Throughout this document, values are a machine-learned model's estimates of what the named functional would produce, not calculations or measurements. Some random noise has been added.

What does ML-predicted HSE06 give for the pairwise binding energy of a single Au interstitial directly beside substitutional Bi on the Si site in Si (remark: all defects neutral)? 0.7 eV.
This section concerns the complex formed when one Au atom in an interstitial position joins the Ga3V cluster in Si (Fd-3m), whose trapping energy (energy released when the neutral cluster binds one more neutral interstitial) in ML-predicted HSE06 is 4.39 eV.
Estimated capture energy (drop in energy on adding one neutral interstitial to the neutral cluster) for a dopant-vacancy complex of composition Si4V in Ge with an extra W atom between lattice sites attached (ML-predicted HSE06): 4.28 eV.
We report the ML-predicted HSE06 stepwise interstitial binding energy for an extra Sc atom between lattice sites bound to a complex of one vacancy and four Mg on adjoining lattice sites in Si (remark: all defects neutral) as about 2.48 eV.
Our ML-predicted HSE06 estimate of the neutral-interstitial binding energy for an interstitial Zr atom added to a single In2V defect in germanium is 2.5 eV.
The value we adopt for the ML-predicted HSE06 total association energy (energy released when the vacancy and all dopants come together, all species neutral) of a dopant-vacancy complex of composition MgBi2V in germanium is about 4.59 eV.
Our ML-predicted HSE06 estimate of the association energy (energy released on pairing, with all species neutral) for SiGe, ordered as zinc blende (the real alloy is random) with one B atom in place of a host Si atom sitting right next to the W interstitial is 1.17 eV.
The entry for a defect pair in Ge with the F interstitial next to one La atom in place of a host Ge atom records the ML-predicted HSE06 pair dissociation energy (energy needed to split the neutral pair into isolated neutral defects) as 2.0 eV.
At the ML-predicted HSE06 level, the binding energy (cost of moving the two defects far apart, all species neutral) for F substituting for Ge in the first coordination shell of the H_Si substitutional defect in SiGe, ordered as zinc blende (the real alloy is random) is 2.73 eV.
With the ML-predicted HSE06 functional, the pairwise binding energy for SiGe with La at a site normally held by Si sitting right next to a single P atom replacing Ge (remark: all defects neutral) works out to 2.3 eV.
Using ML-predicted HSE06, we find that the total cluster binding energy for the As2NV cluster in germanium (remark: all defects neutral) is about 4.6 eV.
At the ML-predicted HSE06 level, the cumulative binding energy for a dopant-vacancy complex of composition Se2P2V in germanium (remark: all defects neutral) is about 7.56 eV.
